# Values estimated by a neural network for known or invented materials (not simulated directly)

Fe on Ti's site in BaTi2O5 in Pnma was studied in ML-HSE06 hybrid DFT (remark: further charges may be stable), where its (0/-1) level relative to the valence band maximum equals 1.64 eV.
melt-quenched amorphous Si0.88Sc0.12OxNy (N/(N+O) = 0.35) was studied in ML-r2SCAN meta-GGA (remark: a learned potential made the glass), where its formation energy equals -2.25 eV per atom.
Within ML-r2SCAN+rVV10 with HSE06 band edges, Ge on As's site in As2Se3 in C2/m (remark: further charges may be stable) is found to have a (0/-1) level relative to the valence band maximum of 0.48 eV.
rhombohedral Ca3Zr2Zn2Ag10Pd3 in No. 166 was studied in ML-r2SCAN meta-GGA, where its plasma frequency ωp equals 3.38 eV.
Within ML-r2SCAN meta-GGA, monoclinic ordered Ta3W1.5Mo0.5(10-3) in No. 11 is found to have an E_vac − EF of 4.82 eV.
Within ML-HSE06 hybrid DFT, orthorhombic PrGaSO2 in No. 62 (remark: 4f levels left out) is found to have a predicted VBM–CBM gap of 3.65 eV.
SrSnO3/YGa0.75Lu0.25O3 on YAl0.5Sc0.5O3(001) was studied in an ML model of a dielectric-dependent hybrid + spin-orbit coupling (remark: this method failed a lab check), where its conduction band discontinuity ΔEc (positive if higher in YGa0.75Lu0.25O3) equals 2.40 eV.
Within ML-r2SCAN with HSE06 band edges, the Mg_Cu defect in tetragonal ordered CuIn0.5Al0.5S2 in No. 121 (remark: further charges may be stable) is found to have a (+1/0) level relative to the valence band maximum of 1.70 eV.
Within ML-RPBE, cubic Sr2Ru2O7(331) in No. 227 is found to have a RPBE ΔE_ads(*N) of 1.22 eV.
Within ML-HSE06 hybrid DFT, tetragonal BeZn3S4(102) in No. 121 (from the bulk band edges) is found to have an ionisation energy of 6.83 eV.
Within ML-r2SCAN+rVV10, F-43m ScPtSb(110) on P-4m2 AlInP2(100) [zincblende (110)] (remark: this method failed a lab check) is found to have an ideal work of separation of 1.51 J/m2.
Ni2Ga3 on top of 4H-SiC (000-1) was studied in ML-r2SCAN with HSE06 band edges (remark: this method failed a lab check), where its electron barrier height equals 1.49 eV.